Compound; Symmetry; Case; Method; Energy cost of swapping two nearby atoms [eV]
hexagonal Ba5Sr15Hf4; P6/mmm, no. 191; (Hf_Sr + Sr_Hf) defect complex, charge: 0; ML-DFT-r2SCAN; 0.97
trigonal IrSe2 (iridium diselenide); P-3m1, no. 164; (Ir_Se + Se_Ir) defect complex, charge: 0; ML-r2SCAN+rVV10; 2.84
AuLa2; Fm-3m; Au and La on each other's sites, charge: 0; ML-DFT-r2SCAN; 2.49
monoclinic Au6InAl; C2/m, no. 12; (In_Al + Al_In) defect complex, charge: 0; ML-DFT-r2SCAN; -0.08
monoclinic Sr2RuO5; C2/m, no. 12; (Sr_Ru + Ru_Sr) defect complex, charge: 0; ML-r2SCAN+U; 3.93
Ca5Eu5Bi2Sb2P2; P2/m; Sb and Ca on each other's sites, charge: 0; ML-r2SCAN+rVV10; 3.63
orthorhombic Y4PdS2; Cmcm, no. 63; (S_Y + Y_S) defect complex, charge: 0; ML-DFT-r2SCAN; 5.72
monoclinic CrIn5Ga5Pd; Cm, no. 8; (Cr_Ga + Ga_Cr) defect complex, charge: 0; ML-DFT-r2SCAN; 0.72
cubic SmScBiIn; F-43m, no. 216; (Bi_In + In_Bi) defect complex, charge: 0; ML-DFT-r2SCAN; 0.39
GaRuO4; P21/c; Ga and Ru on each other's sites, charge: 0; ML-DFT-r2SCAN; 0.24
orthorhombic Ba3Tl2As4; Pnnm, no. 58; (Ba_Tl + Tl_Ba) defect complex, charge: 0; ML-r2SCAN+rVV10; 2.14
UPdPt4; Pca21; U and Pt on each other's sites, charge: 0; ML-DFT-r2SCAN; 2.26
hexagonal YIr3B2; P6/mmm, no. 191; (Ir_Y + Y_Ir) defect complex, charge: 0; ML-DFT-r2SCAN; 4.48
tetragonal YPd2Si2; I4/mmm, no. 139; (Si_Pd + Pd_Si) defect complex, charge: 0; ML-DFT-r2SCAN; 1.74
triclinic Y3TaO7; P-1, no. 2; (Y_Ta + Ta_Y) defect complex, charge: 0; ML-DFT-r2SCAN; 1.34
Ag6SiO4(CrO4); I41/amd; Ag and Si on each other's sites, charge: 0; ML-DFT-r2SCAN; 4.84